# Learned estimates of DFT results for possibly hypothetical materials (not calculations)

InAlAs (75% In)/MgSeTe (50% Te) interface, coherently strained to (001)-oriented Hg0.25Mg0.75Se by ML-HSE06 + SOC (remark: this method failed a lab check) -> electron barrier from In0.75Al0.25As into MgSe0.5Te0.5 1.09 eV
GaSb/In0.1875Al0.8125As0.5625Sb0.4375 interface, coherently strained to (001)-oriented InP by ML-HSE06 + SOC (remark: this method failed a lab check) -> electron barrier from GaSb into In0.1875Al0.8125As0.5625Sb0.4375 0.04 eV
In0.8125Al0.1875As0.875P0.125/InP interface, coherently strained to (001)-oriented In0.9375Ga0.0625P by ML-HSE06 + SOC (remark: this method failed a lab check) -> electron barrier from In0.8125Al0.1875As0.875P0.125 into InP 0.15 eV
InAlAs (18.75% In)/In0.25Al0.6875Ga0.0625As0.9375P0.0625 interface, coherently strained to (110)-oriented Ge by ML-HSE06 + SOC (remark: this method failed a lab check) -> electron barrier from In0.1875Al0.8125As into In0.25Al0.6875Ga0.0625As0.9375P0.0625 0.02 eV
InGaAs (50% In)/AlGaSb (25% Al) interface, coherently strained to (001)-oriented InAs by ML-HSE06 + SOC (remark: this method failed a lab check) -> electron barrier from In0.5Ga0.5As into Al0.25Ga0.75Sb 1.03 eV
In0.625Al0.375As0.9375P0.0625/InAlAs (18.75% In) interface, coherently strained to (001)-oriented In0.375Al0.625As by ML-HSE06 + SOC (remark: this method failed a lab check) -> electron barrier from In0.625Al0.375As0.9375P0.0625 into In0.1875Al0.8125As 0.39 eV
InGaAs (31.25% In)/Zn0.25Cd0.3125Mg0.4375S0.75Se0.25 interface, coherently strained to (110)-oriented GaAs by ML-HSE06 + SOC (remark: this method failed a lab check) -> electron barrier from In0.3125Ga0.6875As into Zn0.25Cd0.3125Mg0.4375S0.75Se0.25 0.26 eV
In0.8125Ga0.1875As0.0625P0.9375/InAs interface, coherently strained to (001)-oriented GaSb by ML-HSE06 + SOC (remark: this method failed a lab check) -> electron barrier from In0.8125Ga0.1875As0.0625P0.9375 into InAs -0.43 eV
GaAs/Zn0.875Cd0.125S0.3125Se0.6875 interface, coherently strained to (001)-oriented ZnSe by ML-HSE06 + SOC (remark: this method failed a lab check) -> electron barrier from GaAs into Zn0.875Cd0.125S0.3125Se0.6875 0.01 eV
In0.1875Al0.8125As0.75P0.25/AlGaAs (75% Al) interface, coherently strained to (001)-oriented GaAs by ML-HSE06 + SOC (remark: this method failed a lab check) -> electron barrier from In0.1875Al0.8125As0.75P0.25 into Al0.75Ga0.25As 0.12 eV
In0.5Al0.5P/In0.5625Ga0.4375P on GaAs(001) by ML-HSE06 + SOC (remark: this method failed a lab check) -> electron barrier from In0.5Al0.5P into In0.5625Ga0.4375P -0.04 eV
InAs0.4375P0.5625/In0.875Ga0.125As0.875Sb0.125 on InP(001) by ML-HSE06 + SOC (remark: this method failed a lab check) -> electron barrier from InAs0.4375P0.5625 into In0.875Ga0.125As0.875Sb0.125 -0.24 eV
Al0.5625Ga0.4375As0.9375Sb0.0625/In0.5Al0.4375Ga0.0625As on GaAs(001) by ML-HSE06 + SOC (remark: this method failed a lab check) -> electron barrier from Al0.5625Ga0.4375As0.9375Sb0.0625 into In0.5Al0.4375Ga0.0625As -0.31 eV
SiGe (21.875% Ge)/SiGe (43.75% Ge) interface, coherently strained to (001)-oriented Ge by ML-HSE06 + SOC (remark: this method failed a lab check) -> electron barrier from Si0.78125Ge0.21875 into Si0.5625Ge0.4375 0.20 eV
GaAsSb (50% Sb)/Al0.625Ga0.375As0.4375Sb0.5625 interface, coherently strained to (001)-oriented InP by ML-HSE06 + SOC (remark: this method failed a lab check) -> electron barrier from GaAs0.5Sb0.5 into Al0.625Ga0.375As0.4375Sb0.5625 0.54 eV
GaAsSb (50% Sb)/In0.125Al0.8125Ga0.0625P interface, coherently strained to (001)-oriented GaAs by ML-HSE06 + SOC (remark: this method failed a lab check) -> electron barrier from GaAs0.5Sb0.5 into In0.125Al0.8125Ga0.0625P -0.37 eV